Machine-learning estimates, not calculations

## LaZn (100)/B6O (10-11) interface
estimated r²SCAN+rVV10 results
remark: this method failed a lab check: work of separation
W_sep: 3.49 J/m^2

## Ir (100)/NdPt2 (110) interface
estimated r²SCAN+rVV10 results
W_sep: 4.25 J/m^2

## Cmce Ga(100) on Pm-3m YMg(100)
estimated r²SCAN+rVV10 results
W_sep: 2.7 J/m^2

## SnO2 (110)/RbCaF3 (110) interface
estimated r²SCAN+rVV10 results
W_sep: 1.14 J/m^2

## Sc(0001) on TiO2(101) (anatase structure)
estimated r²SCAN+rVV10 results
remark: this method failed a lab check: a work of adhesion's change between two substrates
W_sep: 2.86 J/m^2

## Fm-3m Cu(110) on Cmcm LaRh(001)
estimated r²SCAN+rVV10 results
W_sep: 2.65 J/m^2

## Sc2C (10-10)/TiN (100) interface
estimated r²SCAN+rVV10 results
W_sep: 1.46 J/m^2

## RbGeI3 (100)/PbBrF (001) interface
estimated r²SCAN+rVV10 results
W_sep: 0.2 J/m^2

## Nb2B3 (010)/ScPdSb (100) interface
estimated r²SCAN+rVV10 results
remark: this method failed a lab check: work of separation
W_sep: 2.55 J/m^2

## P-3m1 HfTe2(0001) on Fd-3m LaNi2(111)
estimated r²SCAN+rVV10 results
W_sep: 1.39 J/m^2

## RuO2 (110)/CaS (100) interface
estimated r²SCAN+rVV10 results
remark: this method failed a lab check: work of separation
W_sep: 0.97 J/m^2

## VB2 (10-11)/Sr2Nb2O7 (010) interface
estimated r²SCAN+rVV10 results
remark: this method failed a lab check: work of separation
W_sep: 0.66 J/m^2